Estimates, from a fitted model

Columns: ML-estimated volume per atom [Å³]; ML-estimated formation enthalpy [eV/atom]; ML-estimated highest phonon frequency [THz]
Li2MgSnSe4, 25.4 -1.07 10.7
Ge₄Rb₃Te, 34.8 -0.47 7.84
O₆SnSrTe, 14.36 -2.05 20.3
Sc5Si3O12, 11.41 -3.61 28.7
Br₆K₂Pb, 33.9 -1.28 5.91
BrF₄P₆, 20.2 -1.08 20.4
CaLiSb, 24.5 -1.03 10.3
As₅Ba (P6/mmm, #191), 27.4 -0.48 7.96
GaPtY, 19.34 -1.08 6.25
Sb2MgSe6 (Pbcn), 25.9 -0.45 8.25
La6Pd2S2O17, 14.43 -2.84 31.3
O₈Se₃, 15.83 -0.57 30.6
CaGe₁₂Os₄, 17.18 -0.18 8.77
H₈MgO₁₂Re₂, 11.20 -1.41 78.9
CoFeNO₄, 11.06 -1.13 33.1
NaH₈GaC₄O₄, 9.84 -0.69 90.5